Properties predicted by machine learning for real and hypothetical materials

crystal, symmetry, functional, plasma frequency along the direction where it is highest [eV]
Mg-Co-Au compound Mg2Co2Au, Immm, ML-DFT (r2SCAN), 5.4
Au-Mn compound Au5Mn, C2/m, ML-DFT (r2SCAN), 7.0
Li2AgMnCl6, P1, ML-r2SCAN+U+rVV10, 1.0
Pd3SnO6 (palladium tin oxide), Cmmm, ML-DFT (r2SCAN), 2.2